Estimated by a model fitted to DFT

formula; space group; system; theory; result
α-quartz SiO2; -; N on O's site next to interstitial Cu; ML-predicted HSE06; pair binding energy (N_O(0) + Cu_i(+2) → N_O–Cu_i(+2)) 0.68 eV
wurtzite AlN; P63mc; Be on Al's site next to interstitial Ni; ML-HSE06; energy released by the reaction Be_Al(-1) + Ni_i(0) → Be_Al–Ni_i(-1) 0.51 eV
B1 MgO; -; one Nb atom in place of a host Mg atom and Ga on the O sublattice side by side; ML-HSE06; binding energy (attraction positive) for Ga_O(0) + Nb_Mg(+2) → Ga_O–Nb_Mg(+2) 1.86 eV
monoclinic HfO2; -; 1NN complex of P at a site normally held by Hf with the Na interstitial; ML-estimated HSE06; binding energy for all-neutral constituents 2.58 eV
wurtzite GaN; P63mc; Cl on N's site next to Sr on Ga's site; ML-estimated HSE06; defect-pair binding energy for Cl_N(+2) + Sr_Ga(-1) → Cl_N–Sr_Ga(+1) 1.25 eV
wurtzite ZnO; -; Ca at a site normally held by Zn adjacent to the Sr-on-Zn substitution; ML-estimated HSE06; energy lowering upon pairing, Ca_Zn(0) + Sr_Zn(0) → Ca_Zn–Sr_Zn(0) -0.09 eV
4H-SiC; -; interstitial Cu next to interstitial K; surrogate HSE06; binding energy when E_F lies at the conduction band's bottom 0.95 eV
monoclinic ZrO2; -; Cl at a site normally held by O and a single W atom replacing Zr side by side; estimated HSE06; binding energy with the Fermi level at mid-gap -0.18 eV